Neural-network predictions (not calculations).

Calculations on Cu1 Ir1 Mn1 Sn1 (F-43m) with ML-r2SCAN yield a hydrostatic bulk modulus of 158 GPa.
With ML-r2SCAN, we obtain for Au1 Ni4 Y2 Zn3 (Amm2) a hydrostatic bulk modulus of 116 GPa.
Calculations on Mo8 Nb3 O1 (Immm) with ML-r2SCAN yield a hydrostatic bulk modulus of 252 GPa.
Calculations on H2Ge2O3 (R-3) with ML-r2SCAN+rVV10 yield a hydrostatic bulk modulus of 13 GPa.
Calculations on Cd2 S4 Si1 (Pnma) with ML-r2SCAN yield a hydrostatic bulk modulus of 52 GPa.
Calculations on Mo6 S8 Sc1 (P1) with ML-r2SCAN yield a hydrostatic bulk modulus of 77 GPa.
With ML-r2SCAN+rVV10, we obtain for Ba2SrSnC (P4/mmm) a hydrostatic bulk modulus of 33 GPa.
With ML-r2SCAN+U, we obtain for Fe1 Mn2 O9 Sr3 (P-3m1) a hydrostatic bulk modulus of 174 GPa.
With ML-r2SCAN+rVV10, we obtain for C₁₆H₁₇NO₅S (P-1) a hydrostatic bulk modulus of 11 GPa.
Calculations on Cu3 Li3 P4 W1 (P-43m) with ML-r2SCAN yield a hydrostatic bulk modulus of 73 GPa.
Calculations on Ga6 Mn2 P1 (P-42₁m) with ML-r2SCAN yield a hydrostatic bulk modulus of 76 GPa.
With ML-r2SCAN, we obtain for SrIn3O4 (Pm-3n) a hydrostatic bulk modulus of 107 GPa.
With ML-r2SCAN+rVV10, we obtain for As1 Ni2 Pd4 Sn1 (P2/m) a hydrostatic bulk modulus of 167 GPa.
With ML-r2SCAN, we obtain for Ni7 Pb1 Pt24 (Pm-3m) a hydrostatic bulk modulus of 238 GPa.
Calculations on Cd3 Mg1 Pt4 (I4/mmm) with ML-r2SCAN yield a hydrostatic bulk modulus of 156 GPa.
With ML-r2SCAN, we obtain for Tm7ScTe8Au40 (Pm-3m) a hydrostatic bulk modulus of 104 GPa.